Within ML-r2SCAN+rVV10 with HSE06 band edges, P63/mmc CuS(0001) on Pmn21 Cu2CdSiS4(110) (remark: this method failed a lab check) is found to have an n-type barrier height of 1.01 eV.

Within ML-r2SCAN+D3, amorphous germanium-tellurium-sulfur (44 at.% Ge, 11 at.% Te and 45 at.% S) (remark: a learned potential made the glass) is found to have an estimated energy gap excluding band tails of 1.61 eV.

a Hf3ThSi3Hg(10-10) slab (space group P63/mmc) was studied in ML-r2SCAN, where its WF equals 4.17 eV.

CsSbSe2 (space group P21/c) was studied in ML-HSE06, where its estimated band gap equals 2.03 eV.